Output of a DFT surrogate for real and hypothetical materials (not simulated directly).

ML-r2SCAN+rVV10 shifted to the HSE06 gap predicts that CrFeH4C10SO7 (P-1) has a refractive index at 589 nm of 2.01.
ML-r2SCAN+rVV10 gives Ba4OS3 (Pmm2) an estimated least direct gap slope with log volume of 2.21 eV.